Machine-learning estimates, not calculations

Within estimated HSE06, a complex of Hf in place of one Mg atom and a Zr_Mg substitution in rock-salt MgO is found to have a binding energy (positive if they attract) (Fermi level at the valence band's top) of -1.71 eV.